amorphous Ta$_{0.8}$Si$_{0.2}$O$_{2.4}$/SiGe$_{3}$ by ML-r2SCAN with hybrid band edges (remark: a learned potential made the glass; this method failed a lab check) → conduction band discontinuity (Ta$_{0.8}$Si$_{0.2}$O$_{2.4}$ relative to SiGe$_{3}$) 1.30 eV
Cs$_{2}$Ag$_{3}$ (space group Immm) by ML-r2SCAN → estimated E$_{gap}$ 0.00 eV
CaTaTiBiO7 (space group P-1) by ML-r2SCAN → E$_{f}$ -2.87 eV per atom
ordered KSnTe$_{0.5}$S$_{3.5}$ (space group P2$_{1}$2$_{1}$2$_{1}$) by ML-HSE06 → electronic part of the relative permittivity (ε$_{el}$) 4.83
NiSc$_{3}$O$_{6}$ (space group P-1), temp. 300 K by ML-r2SCAN+U → lattice thermal conductivity κ$_{l}$ in the absence of isotopic disorder 9.1 W/m·K
MgS/In0.4375Ga0.5625P on GaAs(001) by ML-HSE06 + spin-orbit coupling (remark: this method failed a lab check) → hole barrier from MgS into In$_{0.4375}$Ga$_{0.5625}$P -2.06 eV
ScCrC$_{2}$ (space group P6$_{3}$/mmc) by ML-r2SCAN, quasi-harmonic to first order → average linear CTE at 300 K (r2SCAN) 7.0 10⁻⁶/K
LaBe$_{2}$NbN$_{4}$ (space group Pmn2$_{1}$), lithium substituting for beryllium by ML-r2SCAN with HSE06 band edges (remark: further charges may be stable) → (0/-) charge transition level above the VBM 0.39 eV
a-Te$_{0.66}$Sb$_{0.17}$Si$_{0.17}$ by ML-r2SCAN with HSE06's shift (remark: a learned potential made the glass; this method failed a lab check) → estimated E$_{Tauc}$ 0.93 eV
AgMg2GaTe4 (space group I-4) by ML-HSE06 → estimated E$_{gap}$ 2.11 eV
film of Sr$_{3}$Rh on amorphous ZrO$_{2}$, interfacial oxygen 4.5 nm⁻² by ML-r2SCAN (remark: a learned potential made the glass) → work of separation with slabs frozen at the interface geometry 3.07 J/m^2
SrAl$_{2}$ (space group P6$_{3}$/mmc) by ML-r2SCAN → estimated E$_{gap}$ 0.00 eV
Pd$_{2}$PtIn$_{4}$ (space group C2/m) by ML-r2SCAN+rVV10 → plasma frequency ω$_{p}$ 6.00 eV
a-K$_{0.45}$Te$_{0.28}$Sb$_{0.27}$ by ML-r2SCAN+rVV10 (remark: a learned potential made the glass) → elastic modulus 20.9 GPa
I4/mcm Ta2Si(101) on Pbcm PbO(100) by ML-r2SCAN+rVV10 (remark: this method failed a lab check) → work of separation W$_{sep}$ 1.05 J/m^2
RbBa$_{2}$HfTaO$_{7}$ (space group P4/mmm) by ML-r2SCAN → E$_{f}$ -3.24 eV per atom
iron(III) tantalate (FeTaO$_{4}$) (space group Pca2$_{1}$), (010) surface plane, from the bulk band edges by ML-HSE06 → VBM depth below vacuum 8.53 eV
YPd3 on diamond(001) by ML-r2SCAN → interfacial energy 4.28 J/m^2
CaWF$_{5}$ (space group C2/c) by ML-r2SCAN → effective mass of holes 14.0 mₑ
cubic PbSe(110)/perovskite LaLuO$_{3}$(001) interface by ML-r2SCAN+rVV10 with HSE06 band edges → hole barrier from PbSe into LaLuO$_{3}$ 1.99 eV
single-layer WSe$_{2}$ in contact with Mo(111) by ML-r2SCAN+rVV10 → unrelaxed interfacial cleavage energy 1.30 J/m^2
Ca$_{2}$V$_{6}$Cd$_{3}$Ga$_{6}$Au$_{2}$ (space group P4/mmm) by ML-r2SCAN → estimated E$_{gap}$ 0.00 eV
CaMgSnAs$_{2}$ (space group Cmc2$_{1}$) by ML-r2SCAN+rVV10 → E$_{f}$ -0.79 eV per atom
GaP/GaAs heterojunction, (001) orientation, at the in-plane lattice constant of GaP$_{0.875}$Sb$_{0.125}$ by ML-HSE06 + spin-orbit coupling (remark: this method failed a lab check) → hole barrier from GaP into GaAs -0.55 eV